Surrogate-model predictions

Formula & Symmetry & System & Functional & Remark & Result \\
\hline
monoclinic gallium oxide & - & complex formed by a substitutional Al impurity at the Ga site and Cr at an interstitial site (Al$_{Ga}$–Cr$_{i}$) & ML-estimated HSE06 & shallow levels aren't counted & transition level above valence band (+1/0) 3.8 eV \\
α-quartz silica & - & complex formed by a missing Si atom and C at an interstitial site (v$_{Si}$–C$_{i}$) & surrogate HSE06 & shallow levels aren't counted & transition level above valence band (-2/-3) 7 eV \\
HfO2 & Pca21 & Sn on Hf's site next to interstitial Li & surrogate HSE06 & shallow levels aren't counted & transition level above valence band (+1/-1) 4.42 eV \\
theta-alumina & - & complex formed by a substitutional Ge impurity at the Al site and a substitutional Ti impurity at the Al site (GeAl–TiAl) & ML-predicted HSE06 & shallow levels aren't counted & transition level above valence band (+2/+1) 3.07 eV \\
bixbyite In2O3 & Ia-3 & interstitial C next to interstitial Na & surrogate HSE06 & shallow levels aren't counted & transition level above valence band (+3/+1) 2.01 eV \\
rutile germanium dioxide & P4$_{2}$/mnm, tetragonal & complex formed by a substitutional F impurity at the O site and a substitutional Mg impurity at the Ge site (FO–MgGe) & ML-HSE06 & shallow levels aren't counted & transition level above valence band (+1/0) 0.53 eV \\
zinc-blende gallium phosphide & - & complex formed by a substitutional Se impurity at the P site and Fe at an interstitial site (Se$_{P}$–Fe$_{i}$) & ML-HSE06 & shallow levels aren't counted & transition level above valence band (+2/+1) 0.64 eV \\
zinc-blende GaAs & F-43m & Si on Ga's site next to interstitial Cu & estimated HSE06 & shallow levels aren't counted & transition level above valence band (+2/0) 0.88 eV \\
cubic yttrium oxide & - & complex formed by a substitutional N impurity at the O site and N at an interstitial site (N$_{O}$–N$_{i}$) & ML-estimated HSE06 & shallow levels aren't counted & transition level above valence band (-2/-3) 4.56 eV \\
beta-silicon nitride & P6$_{3}$/m, hexagonal & complex formed by a substitutional Al impurity at the Si site and a substitutional K impurity at the Si site (AlSi–KSi) & surrogate HSE06 & shallow levels aren't counted & transition level above valence band (-3/-4) 3.59 eV \\
rutile tin dioxide & - & complex formed by a substitutional B impurity at the Sn site and a substitutional Sb impurity at the Sn site (BSn–SbSn) & estimated HSE06 & shallow levels aren't counted & transition level above valence band (+1/0) 0.58 eV \\
monoclinic ZrO2 & P21/c & Al on Zr's site next to interstitial C & ML-predicted HSE06 & shallow levels aren't counted & transition level above valence band (0/-1) 3.58 eV \\
zinc-blende InP & F-43m & As on In's site next to Cl on P's site & ML-predicted HSE06 & shallow levels aren't counted & transition level above valence band (+1/0) 1.13 eV \\
2H-aluminum nitride & - & complex formed by a substitutional Cl impurity at the N site and a substitutional Sn impurity at the Al site (ClN–SnAl) & ML-HSE06 & shallow levels aren't counted & transition level above valence band (0/-1) 5.12 eV \\
3C-silicon carbide & - & complex formed by a substitutional Au impurity at the C site and H at an interstitial site (Au$_{C}$–H$_{i}$) & estimated HSE06 & shallow levels aren't counted & transition level above valence band (0/-1) 1.45 eV \\
HZO & Pc, monoclinic & complex formed by a substitutional La impurity at the Hf site and a substitutional Te impurity at the O site (LaHf–TeO), compositionally ordered alloy & surrogate HSE06 & shallow levels aren't counted & transition level above valence band (+5/+3) 1.04 eV \\
diamond-cubic Ge & Fd-3m & B on Ge's site next to interstitial N & ML-predicted HSE06 & shallow levels aren't counted & transition level above valence band (0/-1) 0.69 eV \\
alpha-calcium fluoride & - & complex formed by a substitutional Mo impurity at the Ca site and Mn at an interstitial site (Mo$_{Ca}$–Mn$_{i}$) & ML-HSE06 & shallow levels aren't counted & transition level above valence band (+5/+4) 1.86 eV \\
hexagonal gallium nitride & - & complex formed by a substitutional Si impurity at the Ga site and a missing Ga atom (SiGa–VGa) & estimated HSE06 & shallow levels aren't counted & transition level above valence band (0/-1) 1.49 eV \\
hafnium silicate & I4$_{1}$/amd, tetragonal & complex formed by a substitutional As impurity at the Si site and a substitutional Ti impurity at the Hf site (AsSi–TiHf) & ML-HSE06 & shallow levels aren't counted & transition level above valence band (-2/-3) 6.61 eV \\
diamond cubic silicon & Fd-3m, cubic & complex formed by C at an interstitial site and vanadium at an interstitial site & ML-estimated HSE06 & shallow levels aren't counted & transition level above valence band (0/-1) 1.06 eV \\
wurtzite ZnO & P63mc & interstitial Cu next to interstitial Fe & ML-predicted HSE06 & shallow levels aren't counted & transition level above valence band (+3/+2) 0.8 eV \\
cubic diamond (carbon) & - & complex formed by a substitutional Ca atom and a substitutional P atom (CaC–PC) & surrogate HSE06 & shallow levels aren't counted & transition level above valence band (+1/0) 2.21 eV \\
ceria (CeO$_{2}$) & Fm-3m, cubic & complex formed by a substitutional K impurity at the Ce site and a substitutional Sn impurity at the Ce site (KCe–SnCe) & ML-estimated HSE06 & shallow levels aren't counted & transition level above valence band (+1/0) 0.7 eV \\